Surrogate-model predictions

## zinc-blende ZnS, one Li atom in an interstitial position immediately neighbouring Te occupying one S site
surrogate HSE06 results
remark: shallow levels aren't counted
+1/0 charge-state transition energy above the VBM: 3.31 eV

## monoclinic ZrO2, nearest-neighbour pair of Na at a site normally held by Zr and the Si-on-O substitution
surrogate HSE06 results
neutral-state association energy: 8.21 eV

## polar orthorhombic HfO2 in Pca21, zirconium on the hafnium site beside sulfur substituting for oxygen
ML-HSE06 results
remark: shallow levels aren't counted
ε(+6/+4) referenced to the valence band edge: 0.95 eV

## wurtzite BeO in P63mc, Cl-on-O substitution and the V_O defect side by side
surrogate HSE06 results
remark: shallow levels aren't counted
transition level above valence band (-1/-3): 8.41 eV

## cubic BN, vacant B site immediately neighbouring the F_i defect
ML-estimated HSE06 results
remark: shallow levels aren't counted
+1/0 level relative to the VBM: 1.11 eV

## Rh in Fm-3m, interstitial F atoms, fcc
ML-predicted r2SCAN results
migration barrier: 0.81 eV

## diamond cubic Si in Fd-3m, C on Si's site next to interstitial vanadium (V, which isn't a vacancy)
surrogate DFT-HSE06 results
binding energy (positive if they attract) (C_Si(0) + vanadium_i(0) → C_Si–vanadium_i(0)): 0.26 eV

## α-quartz SiO2, C replacing an O atom paired with an extra, interstitial O atom
surrogate HSE06 results
binding energy of the complex formed via C_O(+1) + O_i(0) → C_O–O_i(+1): 5.59 eV

## tetragonal SrTiO3 in I4/mcm, nearest-neighbour pair of In occupying one Ti site and one Co atom in an interstitial position
ML-estimated HSE06 results
binding energy (positive if they attract) (In_Ti(-1) + Co_i(+1) → In_Ti–Co_i(0)): 0.04 eV

## diamond-cubic Ge in Fd-3m, O on the Ge sublattice adjacent to an interstitial Li atom
surrogate HSE06 results
binding energy of the 0 complex: 1.1 eV

## rock-salt MgO, K on Mg's site next to Sc on Mg's site
estimated HSE06 results
binding energy of the 0 complex: 0.45 eV

## InGaZnO4 in P2/m, first-neighbour pair formed by Mg substituting for Zn and Si on the Zn sublattice, an ordered alloy
ML-predicted HSE06 results
binding energy (positive if they attract) (between neutral defects): 0.04 eV

## rhombohedral LaAlO3 in R-3c, C on La's site next to Ca on La's site
ML-predicted HSE06 results
remark: shallow levels aren't counted
E_C − ε(-4/-5): 0.22 eV

## wurtzite GaN, Fe on Ga's site next to Re on Ga's site
ML-estimated HSE06 results
defect-pair binding energy for Fe_Ga(-1) + Re_Ga(0) → Fe_Ga–Re_Ga(-1): 0.45 eV

## HfZrO4 in Pc, complex of the Ti_Hf substitutional defect and the Na-on-Hf substitution at nearest-neighbour separation, an ordered alloy
surrogate HSE06 results
binding energy of the pair in charge state 0: 0.48 eV

## zinc-blende BAs, Mg-on-B substitution and the H_i defect side by side
surrogate HSE06 results
binding energy (positive if they attract) (Mg_B(-1) + H_i(+1) → Mg_B–H_i(0)): 1.3 eV

## sinoite (Si2N2O), Te-on-O substitution next to substitutional F on the O site
surrogate HSE06 results
binding energy (positive if they attract) (F_O(+1) + Te_O(0) → F_O–Te_O(+1)): 0.41 eV

## 3C-SiC, 0 state of W interstitial
ML-r2SCAN results
migration barrier: 2.13 eV

## bixbyite In2O3, Te atom occupying an O site next to an extra, interstitial O atom
estimated HSE06 results
energy released by the reaction Te_O(+4) + O_i(+1) → Te_O–O_i(+5): 1.51 eV

## zinc-blende ZnSe, Co_i interstitial beside Ta on the Zn site
ML-HSE06 results
remark: shallow levels aren't counted
E(+1/0) − E_VBM: 1.85 eV

## alpha-Al2O3 in R-3c, Ca on Al's site next to Zn on Al's site
ML-estimated HSE06 results
remark: shallow levels aren't counted
transition level above valence band (0/-1): 1.18 eV

## fluorite CaF2, Al substituting for Ca next to N substituting for F
ML-estimated HSE06 results
E_B (neutral): 6.45 eV

## cubic Sc2O3 in Ia-3, complex of P substituting for Sc and a single F atom replacing O at nearest-neighbour separation
ML-estimated HSE06 results
binding energy of the pair in charge state -1: 1.18 eV

## beta-Si3N4, 1NN complex of the H interstitial with Cr at an interstitial site
surrogate HSE06 results
binding energy evaluated at the conduction band's bottom: -0.04 eV